{"compound": "CrHg3O4S2", "space_group": "P312", "system": "temperature: 300", "method": "ML-r²SCAN", "average LTC at 300 K excluding isotope scattering, from r2SCAN Boltzmann transport calculations [W/mK]": 1.06}
{"compound": "Ru3Ir24Fe4Mn", "space_group": "Pnnm", "method": "ML-HSE06", "estimated energy gap [eV]": 0.00}
{"compound": "GaCa3N3(100) surface", "space_group": "P2_1/c", "method": "ML-r²SCAN+rVV10", "γ_surf [J m⁻²]": 1.14}
{"compound": "amorphous 77.3SiO2-19.6TiO2-3.1K2O (mol%)", "method": "ML-r²SCAN", "remark": "a learned potential made the glass", "static k value": 5.45}
{"compound": "LiCsS", "space_group": "Pnma", "method": "ML-r²SCAN", "G [GPa]": 11.1}
{"compound": "Zr5RuSn3", "space_group": "P63/mcm", "system": "(10-12) surface", "method": "ML-r²SCAN", "workfunction [eV]": 3.83}
{"compound": "β-(AlxGa1−x)2O3 (x = 0.625)/β-Ga2O3 heterostructure grown on β-Al0.25In0.25Ga1.5O3(010)", "method": "an ML model of a dielectric-dependent hybrid with spin–orbit coupling", "remark": "this method failed a lab check", "Ec(β-Ga2O3) - Ec(β-Al1.25Ga0.75O3) [eV]": -1.25}
{"compound": "interface between Rh(111) and corundum-structured Al2O3(0001)", "method": "ML-r²SCAN+rVV10 with HSE06 band edges", "Schottky barrier Φn [eV]": 5.66}